Approximate values from a learned model (not simulated directly)

With ML-DFT (r2SCAN), we obtain for a Nb3Zr electrode on a-HfSiO4, with 2 O/nm² at the interface (remark: a learned potential made the glass; this method failed a lab check) an effective workfunction Φ_eff of 4.06 eV.
With ML-DFT (r2SCAN), we obtain for a crystalline TaSnC2 electrode on a-ZrO2 (remark: a learned potential made the glass; this method failed a lab check) an effective workfunction Φ_eff of 4.28 eV.
Calculations on AuLa on amorphous Al2O3 with ML-DFT (r2SCAN) (remark: a learned potential made the glass; this method failed a lab check) yield an effective workfunction Φ_eff of 3.43 eV.
Calculations on a Cr3Pt electrode on a-ZrO2 with ML-DFT (r2SCAN) (remark: a learned potential made the glass; this method failed a lab check) yield an effective workfunction Φ_eff of 4.26 eV.
With ML-DFT (r2SCAN), we obtain for a PdMo electrode on a-SiO2 (remark: a learned potential made the glass; this method failed a lab check) an effective workfunction Φ_eff of 4.42 eV.
Calculations on a crystalline ZrAlN2 electrode on a-HfO2, with 7 O/nm² at the interface with ML-DFT (r2SCAN) (remark: a learned potential made the glass; this method failed a lab check) yield an effective workfunction Φ_eff of 4.88 eV.
Calculations on a LaW electrode on a-Al2O3 with ML-DFT (r2SCAN) (remark: a learned potential made the glass; this method failed a lab check) yield an effective workfunction Φ_eff of 3.35 eV.
Calculations on largely disordered CuSr on amorphous HfO2 with ML-DFT (r2SCAN) (remark: a learned potential made the glass; this method failed a lab check) yield an effective workfunction Φ_eff of 3.33 eV.
With ML-DFT (r2SCAN), we obtain for a largely disordered CaRh electrode on a-ZrO2, with 4.5 O/nm² at the interface (remark: a learned potential made the glass; this method failed a lab check) an effective workfunction Φ_eff of 3.65 eV.
Calculations on a largely disordered IrSr electrode on a-HfO2 with ML-DFT (r2SCAN) (remark: a learned potential made the glass; this method failed a lab check) yield an effective workfunction Φ_eff of 3.48 eV.
With ML-DFT (r2SCAN), we obtain for an Au3Al electrode on a-ZrO2 (remark: a learned potential made the glass; this method failed a lab check) an effective workfunction Φ_eff of 4.16 eV.
Calculations on Zn3Au on amorphous HfO2 with 2 O/nm² between them with ML-DFT (r2SCAN) (remark: a learned potential made the glass; this method failed a lab check) yield an effective workfunction Φ_eff of 4.37 eV.